ML estimates.

compound, symmetry, system, theory, median free path of the heat carriers [nm]
ZnMo2O7 (zinc molybdenum oxide), P21/c, temperature: 300 K, ML-r2SCAN, 3.00
Sr4N2Te, Cmcm, temperature: 300 K, ML-r2SCAN, 6.2